single-layer SnS2 on a Pt(110) electrode | ML-r2SCAN+rVV10 | unrelaxed work of separation 2.15 J/m²
single-layer PtS2 on a Re(0001) electrode | ML-r2SCAN+rVV10 | unrelaxed work of separation 1.95 J/m²
single-layer GeS on a 1T-TaSe2 electrode | ML-r2SCAN+rVV10 | unrelaxed work of separation 0.32 J/m²
single-layer MoSi2N4 on a RuO2(110) electrode | ML-r2SCAN+rVV10 | unrelaxed work of separation 0.39 J/m²
single-layer InSe on a Ru(10-11) electrode | ML-r2SCAN+rVV10 | unrelaxed work of separation 3.56 J/m²
single-layer GeS on a TiN(100) electrode | ML-r2SCAN+rVV10 | unrelaxed work of separation 0.81 J/m²
single-layer WSi2N4 on a Pd(111) electrode | ML-r2SCAN+rVV10 | unrelaxed work of separation 0.62 J/m²
monolayer MoSi2N4 on Re(0001) | ML-r2SCAN+rVV10 | unrelaxed work of separation 0.48 J/m²
single-layer MoS2 on a HfSiS electrode | ML-r2SCAN+rVV10 | unrelaxed work of separation 0.30 J/m²
monolayer GaTe on NbC(100) | ML-r2SCAN+rVV10 | unrelaxed work of separation 0.52 J/m²
single-layer PtS2 on an Al(110) electrode | ML-r2SCAN+rVV10 | unrelaxed work of separation 1.01 J/m²
single-layer phosphorene on a Fe(110) electrode | ML-r2SCAN+rVV10 | unrelaxed work of separation 3.87 J/m²
single-layer BiOBr on a ZrSiSe electrode | ML-r2SCAN+rVV10 | unrelaxed work of separation 0.22 J/m²
single-layer WS2 on a Bi(0001) electrode | ML-r2SCAN+rVV10 | unrelaxed work of separation 0.28 J/m²
single-layer Bi2Te3 on a Ru(11-20) electrode | ML-r2SCAN+rVV10 | unrelaxed work of separation 4.07 J/m²
single-layer SnSe on a Rh(111) electrode | ML-r2SCAN+rVV10 | unrelaxed work of separation 2.00 J/m²